Estimated by a model fitted to DFT

* tetragonal YB4 (100) with a cubic CoAl (110) overlayer: estimated r2SCAN+rVV10 work of separation (WoS) 2.6 J/m^2